Rough figures, taken from calculations and perturbed at random

ferroelectric orthorhombic HfO2, Mg at a Hf site next to Ti on the Hf site by approximate HSE06 (remark: the host may rearrange around Mg_Hf–Ti_Hf(+1); a lower state of Mg_Hf–Ti_Hf(+1) may be missing; the host may rearrange around Mg_Hf(+1); the host may rearrange around Ti_Hf(+2)) -> Fermi-level-dependent binding energy at the host's own trapped hole's level 0.55 eV